ZnLa<sub>2</sub>AsO<sub>6</sub> (P6<sub>3</sub>, hexagonal); ML-r2SCAN+U and HSE06; wavenumber of the highest-lying longitudinal polar phonon 713 cm-1
C<sub>2</sub>H<sub>2</sub>MgO<sub>4</sub> (P4<sub>3</sub>2<sub>1</sub>2, tetragonal); ML-r2SCAN+rVV10 and r2SCAN; wavenumber of the highest-lying longitudinal polar phonon 3117 cm-1
K2Sn2Se3 (Pmmn); ML-r2SCAN; wavenumber of the highest-lying longitudinal polar phonon 221 cm-1
Tm2GeTe4 (C2/m); ML-r2SCAN and r2SCAN+rVV10; wavenumber of the highest-lying longitudinal polar phonon 177 cm-1
C<sub>6</sub>H<sub>8</sub>TiSr<sub>8</sub>O<sub>4</sub> (Pnnm, orthorhombic); ML-r2SCAN+rVV10 and HSE06; wavenumber of the highest-lying longitudinal polar phonon 2447 cm-1
MnCrTiO<sub>7</sub> (P-3, trigonal); ML-r2SCAN+U and HSE06; wavenumber of the highest-lying longitudinal polar phonon 989 cm-1
Li<sub>3</sub>IrF<sub>7</sub> (C2/m, monoclinic); ML-PBEsol+U; wavenumber of the highest-lying longitudinal polar phonon 665 cm-1
ZnGa<sub>4</sub>O<sub>7</sub> (C2/c, monoclinic); ML-r2SCAN; wavenumber of the highest-lying longitudinal polar phonon 826 cm-1
La3CuSiSe7 (P63); ML-r2SCAN+rVV10 and r2SCAN; wavenumber of the highest-lying longitudinal polar phonon 446 cm-1
MgGa2SeS3 (P1); ML-r2SCAN and HSE06; wavenumber of the highest-lying longitudinal polar phonon 406 cm-1
EuInGe<sub>2</sub>O<sub>7</sub> (C2, monoclinic); ML-r2SCAN and HSE06; wavenumber of the highest-lying longitudinal polar phonon 912 cm-1
La<sub>2</sub>MnO<sub>5</sub> (I4/m, tetragonal); ML-r2SCAN and PBEsol+U; wavenumber of the highest-lying longitudinal polar phonon 690 cm-1